{"formula": "Ge3O8Sn", "sg": "Immm", "case": "fluorine-on-oxygen substitution (F_{O})", "xc": "ML-HSE", "remark": "further charges may be stable", "(+/0) donor level above the valence band [eV]": 3.28}
{"formula": "C3Co10O16", "sg": "R-3m", "case": "neutral oxygen vacancy (V_{O}), O-rich", "xc": "ML-r²SCAN", "formation enthalpy [eV]": 3.94}
{"formula": "BaSe", "sg": "Fm-3m", "case": "Se migration by the vacancy mechanism, charge: -2, path: the easiest", "xc": "ML-HSE06 on a learned potential's paths", "migration energy ΔE_m [eV]": 1.58}
{"formula": "TaAl3/β-Ga2O3(-201) Schottky junction", "xc": "ML-r²SCAN", "interface energy E_int [J/m^2]": -2.83}
{"formula": "PdBi2/single-layer WSSe (Se side down) junction", "xc": "ML-r2SCAN+rVV10 with HSE06 band edges", "remark": "this method failed a lab check", "n-type SBH [eV]": 0.66}
{"formula": "DyHI6SrZn", "sg": "P-1", "xc": "ML-HSE", "remark": "4f levels left out", "estimated energy gap [eV]": 3.86}
{"formula": "In2S3", "sg": "P61", "case": "F on S's site", "xc": "ML-r2SCAN with HSE06 band edges", "remark": "further charges may be stable", "(0/-) acceptor level above the valence band [eV]": 2.01}
{"formula": "Ca2Mn3O8", "sg": "C2/m", "case": "(11-1) face, from the bulk band edges", "xc": "ML-HSE", "ionisation energy [eV]": 7.14}
{"formula": "Al2Hf2Pt", "sg": "P4/mbm", "case": "(100) face", "xc": "ML-r²SCAN", "surface energy [J/m^2]": 2.17}
{"formula": "Nb2PtRu", "sg": "P21/m", "xc": "ML-r²SCAN", "enthalpy of formation [eV per atom]": -0.48}
{"formula": "Ba2Se2SnTe2", "sg": "P21/m", "xc": "ML-r2SCAN+rVV10", "G [GPa]": 13.7}
{"formula": "Li4ThMo4O16", "sg": "I41/a", "xc": "ML-r²SCAN", "hole effective mass [m₀]": 12.7}
{"formula": "AsBiGa2S6", "sg": "P2/c", "case": "(101) face", "xc": "an ML model of the study of adsorption in HSE06+D4 (starting from r2SCAN+rVV10's structures)", "hydrogen adsorption energy E_ads at the HSE06-D4 level [eV]": 0.48}
{"formula": "CaNiO4Pd", "sg": "Imma", "xc": "ML-r2SCAN+U", "compression modulus [GPa]": 139}
{"formula": "IrSb3(110) [Im-3]/CaPtO3(110) [Cmcm] heterostructure", "xc": "ML-r2SCAN+rVV10 with HSE06 band edges", "VBO (film relative to the substrate) [eV]": 1.04}
{"formula": "In0.1875Ga0.8125As0.3125Sb0.6875/AlSb heterojunction on a (001) GaSb substrate", "xc": "ML-HSE06 + SOC", "remark": "this method failed a lab check", "CBO (second layer relative to the first layer) [eV]": 0.83}
{"formula": "Ge2Mo2Tc5", "sg": "Cmcm", "xc": "ML-r²SCAN", "plasma energy ħω_p [eV]": 3.66}
{"formula": "distorted antiperovskite AsCa3N", "xc": "ML-r²SCAN", "static relative permittivity": 24.8}
{"formula": "film of Pr(0001) [P63/mmc] on SrIn2P2(0001) [P63/mmc]", "xc": "ML-r2SCAN+rVV10 with HSE06 band edges", "remark": "this method failed a lab check; 4f levels left out", "n-type SBH [eV]": 0.76}
{"formula": "CaSnO3(010) [Pnma]/LaYO3(110) [Pnma] heterostructure", "xc": "ML-r2SCAN+rVV10 with HSE06 band edges", "VBO (film relative to the substrate) [eV]": -0.71}
{"formula": "Dy2Hf2MgZnIr2", "sg": "P4mm", "xc": "ML-r²SCAN", "enthalpy of formation [eV per atom]": -0.62}
{"formula": "K2MgSnTe4", "sg": "I-42m", "case": "fluorine interstitial (F_{i})", "xc": "an ML model of the study of a defect (r2SCAN+rVV10, against HSE06's band edges)", "remark": "further charges may be stable", "formation energy of the defect with the Fermi level at mid-gap, under growth conditions that favour it [eV]": 1.52}
{"formula": "Cu2As/Ge(001) Schottky junction", "xc": "ML-r²SCAN", "interface energy E_int [J/m^2]": 0.46}
{"formula": "SrF2", "sg": "P42/mnm", "xc": "ML-r²SCAN", "static relative permittivity": 6.01}